| crystal | space group | system | theory | remark | result |
|---|---|---|---|---|---|
| Ba3ScBi3 | C2/m | Sc migration by the vacancy mechanism, charge: 3, path: the easiest | ML-HSE06 on a learned potential's paths | - | activation energy for migration 1.25 eV |
| SnTa(PO₄)₃ | R3̄ | - | ML-DFT-HSE06 | - | estimated electronic band gap 5.46 eV |
| ZnS0.4375Te0.5625/Al0.1875Ga0.8125As on GaAs(001) | - | - | ML-HSE06 + SOC | this method failed a lab check | VBO (ZnS₀.₄₃₇₅Te₀.₅₆₂₅ − Al₀.₁₈₇₅Ga₀.₈₁₂₅As) -0.16 eV |
| ML titanium trisulfide supported on Ti₃C₂Cl₂ | - | - | ML-r²SCAN+rVV10 | - | unrelaxed separation energy per unit area 0.28 J/m2 |